None of the values below was calculated or measured; each is a machine-learned estimate of what the named method would yield. Some random noise has been added.

The short answer is that the ML-HSE06 pair stabilization energy (energy saved by combining two neutral defects into a neutral complex) for substitutional Mn on the Ga site in the first coordination shell of a vacancy on the P sublattice in zinc-blende GaP is 0.6 eV.
Result for an extra O atom between lattice sites directly beside one Mn atom in an interstitial position in zinc-blende GaSb, ML-HSE06 level, pair stabilization energy (energy saved by combining two neutral defects into a neutral complex): about 1.2 eV.
ML-HSE06 | monolayer MoSe2 containing the Cu adatom and a single Be atom replacing Mo as nearest neighbours | pair dissociation energy (energy needed to split the neutral pair into isolated neutral defects) | about 2.6 eV
The ML-HSE06 prediction for the neutral-pair binding energy of S occupying one Se site and the Cr-on-W substitution side by side in monolayer WSe2 is 0.5 eV.
The pair binding energy (neutral charge states, negative if unbound) obtained with ML-HSE06 for the nearest-neighbour pair of an adsorbed Cr atom and an extra Au atom on the monolayer in monolayer MoTe2 is -0.18 eV.
